Estimates for ideal, clean interfaces

crystal  method  remark  work of separation [J m⁻²]
Pmmn Cu3Al(021) on R-3m RbLuSe2(10-11)  ML-r²SCAN+rVV10  this method failed a lab check: work of separation  0.62
cubic LaMg2(110) covered by orthorhombic Ti9Se2(100)  ML-r²SCAN+rVV10  -  2.33
orthorhombic CaTi2O4(001) covered by trigonal Ni2In3(10-10)  ML-r²SCAN+rVV10  -  1.62
tetragonal AgYTe2(001) covered by cubic PbS(111)  ML-r²SCAN+rVV10  -  0.27
rhombohedral Ti8C5(01-12) covered by hexagonal AuSn(10-11)  ML-r²SCAN+rVV10  -  2.56
orthorhombic KAuO2(010) covered by face-centered cubic Rh(111)  ML-r²SCAN+rVV10  this method failed a lab check: work of separation  0.39
rhombohedral SrUO4(01-12) covered by wurtzite-stannite Cu2CdSiSe4(010)  ML-r²SCAN+rVV10  -  0.66
P-6m2 ZrTe(11-20) on Fm-3m Pt(110)  ML-r²SCAN+rVV10  -  3.85